Estimates for ideal, clean interfaces

Within ML-predicted r²SCAN+rVV10, Fm-3m CaS(100) on P21/c ZrO2(111) is found to have a work of separation of 0.79 J/m².
BaMoO4(001)/CaMg2Sb2(0001) was studied in ML-predicted r²SCAN+rVV10, where its work of separation equals 0.69 J/m².
fcc Co(100)/perovskite CaSnO3(010) was studied in ML-predicted r²SCAN+rVV10 (remark: this method failed a lab check: work of separation), where its work of separation equals 2.25 J/m².
LaBO3(100)/BiI3(01-12) was studied in ML-predicted r²SCAN+rVV10, where its work of separation equals 0.5 J/m².
Os(10-11)/NaErS2(0001) was studied in ML-predicted r²SCAN+rVV10 (remark: this method failed a lab check: work of separation), where its work of separation equals 0.65 J/m².
Cu(001) in contact with baddeleyite-structured ZrO2(111) was studied in ML-predicted r²SCAN+rVV10 (remark: this method failed a lab check: a work of adhesion's change between two substrates), where its work of separation equals 1.04 J/m².
CoSn(10-10)/MoSi2(001) was studied in ML-predicted r²SCAN+rVV10, where its work of separation equals 2.85 J/m².
Ca4Al6O13(100)/HgF2(100) was studied in ML-predicted r²SCAN+rVV10, where its work of separation equals 1.34 J/m².
CuAl2(211)/YCuS2(100) was studied in ML-predicted r²SCAN+rVV10 (remark: this method failed a lab check: work of separation), where its work of separation equals 0.94 J/m².
TaB(111)/LiGa(110) was studied in ML-predicted r²SCAN+rVV10, where its work of separation equals 2.51 J/m².
Y3Ge5(001)/Sr3P4(100) was studied in ML-predicted r²SCAN+rVV10 (remark: this method failed a lab check: work of separation), where its work of separation equals 1.71 J/m².
Within ML-predicted r²SCAN+rVV10, CrB4(001)/DyH2(111) is found to have a work of separation of 2.72 J/m².